Estimated by a model fitted to DFT

The Co_i-Li_i pair in diamond cubic Si (space group Fd-3m) was studied in surrogate HSE06, where its fixed-charge binding energy for Co_i(+1) + Li_i(+1) → Co_i–Li_i(+2) equals -0.28 eV.

Within surrogate HSE06, the Ge_Zr-Cr_i pair in Hf0.5Zr0.5O2 in hafnia's polar orthorhombic form, with Hf and Zr in alternate (001) planes is found to have a binding energy with pair and constituents neutral of 0.84 eV.

Substitutional calcium on the beryllium sublattice paired with an extra, interstitial carbon atom in wurtzite BeO was studied in ML-HSE06, where its complex binding energy for total charge -1 equals 1.02 eV.

C atom at an interstitial site [+2] in Ge (diamond-cubic) was studied in surrogate HSE06, where its migration enthalpy equals 0.75 eV.